Estimated by a model fitted to DFT

| Crystal | Method | Remark | Work of separation [J/m²] |
|---|---|---|---|
| TbAs(100) grown on NbSi<sub>2</sub>(0001) | ML-r2SCAN+rVV10 | - | 1.71 |
| Hf<sub>3</sub>Ge<sub>2</sub>(110) grown on Cu<sub>2</sub>GeS<sub>3</sub>(010) | ML-r2SCAN+rVV10 | this method failed a lab check: work of separation | 3.03 |
| Hf<sub>5</sub>Si<sub>3</sub>(0001) grown on BaSi<sub>2</sub>O<sub>5</sub>(100) | ML-r2SCAN+rVV10 | this method failed a lab check: work of separation | 1.26 |
| Fm-3m Au(110) on P63/mcm Zr5Al3C(0001) | ML-r2SCAN+rVV10 | - | 3.78 |